Surrogate-model predictions

Compound & Symmetry & Case & Method & Remark & Result \\
\hline
θ-Al$_{2}$O$_{3}$ & - & K interstitial defect neighboring a vanadium interstitial defect & ML-predicted HSE06 & shallow levels aren't counted & transition level ε(1+/0) measured from the VBM 5.52 eV \\
zinc-blende BAs & - & Ca at a site normally held by B next to Al on the B sublattice & ML-predicted HSE06 & shallow levels aren't counted & energy of the 0/-1 transition above the valence band top 0.62 eV \\
3C-SiC & F-43m & chlorine atom occupying a carbon site paired with an extra, interstitial nickel atom & surrogate HSE06 & shallow levels aren't counted & transition level above valence band (+3/+2) 1.2 eV \\
c-In2O3 & - & Be occupying one In site in the first coordination shell of an extra N atom between lattice sites & surrogate HSE06 & shallow levels aren't counted & transition level above valence band (+1/0) 2 eV \\
hexagonal La2O3 & P-3m1 & Ti on La's site next to a vacancy of La & ML-HSE06 & shallow levels aren't counted & transition level above valence band (0/-2) 1.56 eV \\
wurtzite GaN & - & nearest-neighbour pair of the Si_Ga substitutional defect and an empty N lattice site & ML-estimated HSE06 & shallow levels aren't counted & transition level above valence band (+1/0) 2.63 eV \\
diamond-cubic Ge & Fd-3m & first-neighbour pair formed by the Cr_i defect and substitutional Sn on the Ge site & ML-estimated HSE06 & shallow levels aren't counted & transition level above valence band (+2/+1) 0.09 eV \\
InGaZnO4 & P2/m & complex of Sb in place of one Zn atom and a Sn_Ga substitution, an ordered alloy & estimated HSE06 & shallow levels aren't counted & transition level for +4/+2 relative to the VBM 1.73 eV \\
monoclinic HfO2 & - & one As atom in place of a host O atom with Ti at a site normally held by Hf as its nearest neighbour & ML-HSE06 & shallow levels aren't counted & +5/+3 ionization level above the VBM 1.63 eV \\
HfZrO4 & Pc & Re_Zr-Si_Hf pair, an ordered alloy & ML-estimated HSE06 & shallow levels aren't counted & (-3/-4) level measured from the valence band maximum 5.37 eV \\
monoclinic ZrO2 & P21/c & C replacing a Zr atom paired with a vacancy on the Zr site & surrogate HSE06 & shallow levels aren't counted & 0/-1 level, VBM-referenced 1.8 eV \\
wurtzite BeO & - & Mo substituting for Be as a nearest neighbour of Y on the Be sublattice & surrogate HSE06 & shallow levels aren't counted & (-1/-2) level measured from the valence band maximum 8.31 eV \\
beta-Si3N4 & - & Sb on Si's site next to Si on N's site & surrogate HSE06 & shallow levels aren't counted & ε(+3/+2) above the valence band maximum 0.45 eV \\
β-Ga2O3 & - & complex of Ta at a site normally held by Ga and O at an interstitial site at nearest-neighbour separation & estimated HSE06 & shallow levels aren't counted & ε(+2/0) above the valence band maximum 2.03 eV \\
tetragonal GeO2 & - & Si at a Ge site next to a Cl interstitial & estimated HSE06 & shallow levels aren't counted & +1/-1 level relative to the VBM 3.08 eV \\
rutile SnO2 & - & Ca substituting for Sn paired with an Y atom occupying a Sn site & ML-estimated HSE06 & shallow levels aren't counted & position of the -1/-2 level above the VBM 1.54 eV \\